Read every value below as a machine-learned estimate of what the stated method would give, not as a calculation or measurement. Some random noise has been added.

ML-r²SCAN predicts the minimum segregation energy (interface minus semiconductor interior, at the most favourable site) for an extra N atom between lattice sites located at the Si(001)/amorphous In$_{0.8}$Nb$_{0.2}$O$_{1.7}$ boundary (remark: an idealized interface; a learned potential made the glass) to be about -2.0 eV.
The ML-r²SCAN best-site segregation energy (interface minus semiconductor interior) for substitutional Ga on the Si site at the interface between Sc$_{3}$Si$_{5}$ and Si(001) (remark: an idealized interface) is about -1.4 eV.
Density functional theory with ML-r²SCAN puts the segregation energy (energy change on moving the dopant from inside the semiconductor to its most stable interface site) for an extra Ru atom between lattice sites at the interface of amorphous La$_{0.6}$Al$_{0.4}$O$_{1.5}$ on Ge(001) (remark: an idealized interface; a learned potential made the glass) at -0.31 eV.
The segregation energy (final minus initial energy as the dopant leaves the semiconductor interior for the best interface site) obtained with ML-r²SCAN for the Li_i defect at the junction of Ni$_{2}$Ge (Co2Si type) and Si(110) (remark: an idealized interface) is -0.8 eV.
In the ML-r²SCAN description of Nb at an interstitial site at the SiGe(001) face beneath a layer of Lu (remark: an idealized interface), the dopant segregation energy is -1.27 eV.
Property: minimum segregation energy (interface minus semiconductor interior, at the most favourable site); system: interstitial F at the interface of Si(001) with an overlayer of Yb (remark: an idealized interface); ML-r²SCAN value: -4.0 eV.
We report the ML-r²SCAN dopant segregation energy (best interface site relative to the semiconductor interior, negative if the interface is preferred) for a single Ge atom replacing Si at an interface site in the Y/Si(110) stack (remark: an idealized interface) as -0.3 eV.
Property: interfacial segregation energy; system: one Cr atom in an interstitial position sitting between the RhSi (FeSi type) film and the SiGe(110) surface (remark: an idealized interface); ML-r²SCAN value: about -2.12 eV.
Turning to an interstitial C atom where Pt$_{2}$Si meets Si(111) (remark: an idealized interface), the ML-r²SCAN segregation energy (negative when the best interface site is more stable than a site inside the semiconductor) amounts to -0.77 eV.
Evaluating the dopant segregation energy for the Cu_i defect at the interface of Ge(111) with an overlayer of YIn$_{3}$ (remark: an idealized interface) with ML-r²SCAN gives -1.62 eV.
Note on the Ti$_{3}$Pt$_{5}$/Si(111) heterointerface hosting the H interstitial (remark: an idealized interface): segregation energy (negative when the best interface site is more stable than a site inside the semiconductor) with ML-r²SCAN is -1.0 eV.
Method: ML-r²SCAN; property: segregation energy (dopant energy at the best interface site minus that inside the semiconductor); structure: In on a host lattice site at the interface of HfMo$_{2}$ on Si(001) (remark: an idealized interface); value: -1.9 eV.
[ML-r²SCAN] The segregation energy (best interface site versus semiconductor bulk, negative values favour pile-up) for N substituting for Si at the junction of Re and Si(110) (remark: an idealized interface) is -2.8 eV.
Entry for one Ag atom in an interstitial position placed at the PtGe$_{2}$-on-Ge(111) interface (remark: an idealized interface): ML-r²SCAN solute segregation energy (energy with the dopant at its preferred interface site less that with it in the semiconductor) = -1.8 eV.
System: Bi (arsenic type) on SiGe(001) with one Ni atom in an interstitial position at the interface (remark: an idealized interface); functional: ML-r²SCAN; segregation energy (minimum dopant energy over interface sites minus its energy within the semiconductor): about -0.1 eV.
For the Mg-on-Ge substitution sitting between the NbIr$_{3}$ (relaxed from COD 1538111) film and the Ge(110) surface (remark: an idealized interface), we find the ML-r²SCAN segregation energy (energy change on moving the dopant from inside the semiconductor to its most stable interface site) to be -2.2 eV.
